Source of all values: a machine-learned model estimating the named method's output, not calculations or measurements. Some random noise has been added.

ML-predicted r2SCAN+rVV10 puts the work of adhesion (energy per area to part the interface into relaxed surfaces, leaving the impurity where the energy is lower) for Ti(0001) on niobium monoxide-type NbO(110) with H impurities at 4.7e14 cm⁻² where the two meet (remark: this method has passed no lab check, and failed one on pairs that react) at 4.20 J/m².
For the relaxed work of separation of the Fe(110)/ZrO2(001) (baddeleyite structure) interface after the addition of 1/2 ML of Cl (remark: this method failed a lab check: a work of adhesion's change between two substrates), ML-predicted r2SCAN+rVV10 yields about 0.42 J/m².
With exchange and correlation described by ML-predicted HSE06, the binding energy (energy released when two neutral defects form a neutral pair) for the Re-on-Hf substitution immediately neighbouring Be substituting for Hf in hafnon, HfSiO4 is 3.0 eV.
Within ML-predicted HSE06, the total binding energy (neutral cluster relative to all its separate neutral parts, positive if bound) for the vacancy-centred BAl2V cluster in Ge (Fd-3m) comes to 1.2 eV.
Here the pair binding energy (energy of the isolated neutral defects minus that of the neutral pair) for interstitial Pd with the Mo_Zn substitutional defect as its nearest neighbour in ZnTe (F-43m) is given by ML-predicted HSE06 as about 0.9 eV.
The ML-predicted HSE06 data give the pair stabilization energy (energy saved by combining two neutral defects into a neutral complex) for the nearest-neighbour pair of a single Na adatom and an extra W atom on the monolayer in monolayer WS2 as -0.21 eV.
In this work, the incremental binding energy (separate cluster and interstitial minus the combined complex, all neutral) for Pt at an interstitial site held at the dopant-decorated vacancy Sb2V in silicon at the ML-predicted HSE06 level is 3.6 eV.
The short answer is that the ML-predicted r2SCAN bulk-to-interface segregation energy for Ge substituting for Si at the interface of Si(111) with an overlayer of Ru (remark: an idealized interface) is 0.2 eV.
The ML-predicted HSE06 prediction for the pair binding energy (neutral charge states, negative if unbound) of the Sc-on-Ge substitution and the Pd interstitial side by side in SiGe, ordered as zinc blende (the real alloy is random) is 2.6 eV.
In the ML-predicted r2SCAN description of one As atom in place of a host Si atom at the V/Si(110) interface (remark: an idealized interface), the bulk-to-interface segregation energy is -0.8 eV.
